Machine-learning estimates, not calculations

Crystal & Space group & Case & Method & Result \\
\hline
MgO & Fm-3m & Mn atom at an interstitial site [0], rock-salt & ML-estimated r2SCAN & diffusion barrier 0.24 eV \\
HfO2 & P21/c & Ni migration by the interstitial mechanism, monoclinic, charge +1 & estimated r2SCAN & activation energy for migration 2.65 eV \\
Si2N2O & Cmc21 & Cd interstitial in the +2 charge state, orthorhombic & ML-predicted HSE06 & diffusion barrier 0.77 eV \\
AlAs & - & interstitial S atoms [-2], zinc-blende & ML-estimated HSE06 & rate-limiting migration barrier 1.29 eV \\
zinc-blende InP & - & Ni interstitial in charge state +2 & ML-predicted HSE06 & migration barrier 1.01 eV \\
rhombohedral YOF & - & mobile interstitial N, q = -1 & ML-HSE06 & migration barrier 1.63 eV \\
GaP & F-43m & interstitial Mo atoms carrying total charge 0, zinc-blende & ML-predicted r2SCAN & migration energy 1.07 eV \\
wurtzite BeO & - & Te(O) diffusing via V(O) in charge state 0 & estimated r2SCAN & diffusion barrier 5.24 eV \\